These calculated values have been blurred a little, so none is exact.

Going by approximate HSE06 (Ansatz, unrelaxed), the change in n-type Schottky barrier height for the boron impurity occupying silicon site 2 in plane 3, surrounded by 4 Si, at an amorphous Ti0.50Si0.50 contact on silicon (sample 22) should be 0.92 eV.
The short answer is that the approximate HSE06 + spin-orbit coupling change in n-type Schottky barrier height for the aluminum impurity occupying silicon site 4 in plane 4, surrounded by 4 Si, at an amorphous Ti0.33Si0.67 contact on silicon (sample 2) is 0.71 eV.
Using approximate r²SCAN (VASP, relaxed), we find that the change in n-type Schottky barrier height for Ga for Si in the film (site 1, with 6 Ti and 2 Si as neighbours) at a contact of amorphous Ti0.50Si0.50 on Si, sample 11 is -0.03 eV.
Using approximate r²SCAN (VASP, unrelaxed, k points: 4), we find that the change in n-type Schottky barrier height for Ga in a void of the film (site 2, with 1 Ti and 5 Ge as neighbours) at a contact of amorphous Ti0.50Ge0.50 on Ge, sample 1 is about -0.3 eV.
The approximate r²SCAN (Ansatz, unrelaxed) functional places the change in n-type Schottky barrier height for P substituting for Si in atomic plane 1 of the interface between amorphous Ti0.50(Si,Ge)0.50 and Si0.5Ge0.5 (site 1, coordinated by 3 Ge and 1 Si, sample 15) at about -0.6 eV.
The table lists the approximate r²SCAN (VASP, relaxed) change in n-type Schottky barrier height for the phosphorus impurity occupying silicon site 1 in plane 5, surrounded by 4 Si, at an amorphous Ti0.50Si0.50 contact on silicon (sample 3) as -0.35 eV.
Turning to the sulfur dopant occupying germanium site 3, surrounded by 4 Ti and 3 Si, in the film of an a-Ti0.50(Si,Ge)0.50-on-Si0.5Ge0.5 contact (wide sample 3), the approximate HSE06 (VASP, unrelaxed) change in n-type Schottky barrier height amounts to 0.0 eV.
If you need the change in n-type Schottky barrier height for the As-doped a-Ti0.50(Si,Ge)0.50/Si0.5Ge0.5 contact stack (sample 7, dopant substituted for Ge at site 3 of the amorphous film, local environment of 1 Ti and 3 Si), approximate r²SCAN (VASP, unrelaxed, k points: 4) gives about -0.22 eV.
In the approximate HSE06 + spin-orbit coupling description of the boron impurity occupying silicon site 1 in plane 2, surrounded by 4 Si, at an amorphous Co0.50Si0.50 contact on silicon (sample 3), the change in n-type Schottky barrier height is about 0.44 eV.
The change in n-type Schottky barrier height obtained with approximate HSE06 + spin-orbit coupling for Sb for Ge in the film (site 20, with 7 Ti, 1 Ge and 1 Si as neighbours) at a contact of amorphous Ti0.50(Si,Ge)0.50 on Si0.5Ge0.5, wide sample 6 is about 0.0 eV.
